These notes report only estimates from a machine-learned model of what the named methods would give, not calculations or measurements. Some random noise has been added.

For the P_Si substitutional defect at the interface between ZrAs and Si(111) (remark: an idealized interface), ML-predicted r2SCAN gives the interfacial segregation energy as about -1.0 eV.
In the case of the Pt interstitial at the amorphous Ba0.8La0.2O1.1/Si(001) interface (remark: an idealized interface; a learned potential made the glass), the dopant segregation energy from ML-predicted r2SCAN is -0.3 eV.
We consider one Sn atom in place of a host Si atom where ErBi (relaxed from COD 1539423) meets Si(111) (remark: an idealized interface), for which the ML-predicted r2SCAN segregation energy (minimum dopant energy over interface sites minus its energy within the semiconductor) is about -0.5 eV.
Entry for Bi substituting for Ge at the interface between Ni2B and Ge(001) (remark: an idealized interface): ML-predicted r2SCAN interfacial dopant segregation energy = -1.5 eV.
System: the S interstitial at the junction of HfGe and Si(111) (remark: an idealized interface); functional: ML-predicted r2SCAN; segregation energy per atom (most stable interface position minus a position inside the semiconductor): about -1.93 eV.
This section concerns a single Ta interstitial at the plane of contact between YGe and Si(110) (remark: an idealized interface), whose best-site segregation energy (interface minus semiconductor interior) in ML-predicted r2SCAN is -2.7 eV.
The ML-predicted r2SCAN prediction for the dopant segregation energy of an interstitial Ti atom at the buried interface of ZrB12-covered Si(110) (remark: an idealized interface) is about -2.3 eV.
Entry for one Sb atom in place of a host Ge atom located at the Ge(111)/Sr boundary (remark: an idealized interface): ML-predicted r2SCAN dopant segregation energy = -1.1 eV.
Estimated segregation energy (minimum dopant energy over interface sites minus its energy within the semiconductor) for one C atom in place of a host Si atom at the PdGe (MnP type)/Si(001) interface (remark: an idealized interface) (ML-predicted r2SCAN): -0.5 eV.
Estimated segregation energy (minimum dopant energy over interface sites minus its energy within the semiconductor) for an interstitial Na atom in the interfacial region of Zr2Si (relaxed from COD 2310931)/Ge(001) (remark: an idealized interface) (ML-predicted r2SCAN): -1.08 eV.
Within ML-predicted r2SCAN, the segregation energy (best interface site versus semiconductor bulk, negative values favour pile-up) for a single Ga atom replacing Si in the interfacial region of ScNiGa2/Si(001) (remark: an idealized interface) comes to -1.20 eV.
This section concerns the ScRh3/Si(001) heterointerface hosting substitutional Mg (remark: an idealized interface), whose bulk-to-interface transfer energy (dopant energy at the best interface site minus that in the semiconductor) in ML-predicted r2SCAN is -3.60 eV.
The interface segregation energy obtained with ML-predicted r2SCAN for PdGe (MnP type) on Si(001) with Bi substituting for Si at the interface (remark: an idealized interface) is -1.4 eV.
In ML-predicted r2SCAN, the segregation energy (best interface site versus semiconductor bulk, negative values favour pile-up) associated with the Yb (fcc)/Si(111) heterointerface hosting the C interstitial (remark: an idealized interface) is about -1.3 eV.
Our ML-predicted r2SCAN estimate of the interfacial segregation energy (energy at the preferred interface site, taking the semiconductor interior as zero) for Se at a site normally held by Si at the interface of Pd2As on Si(001) (remark: an idealized interface) is -1.2 eV.
ML-predicted r2SCAN | the Ag_i defect at the PdGe (MnP type)/Si(001) interface (remark: an idealized interface) | dopant segregation energy (best interface site relative to the semiconductor interior, negative if the interface is preferred) | -1.8 eV
Here the bulk-to-interface segregation energy for the ScPd3 (relaxed from COD 1523568)/Si(001) heterointerface hosting the Ru_i defect (remark: an idealized interface) is given by ML-predicted r2SCAN as -2.4 eV.
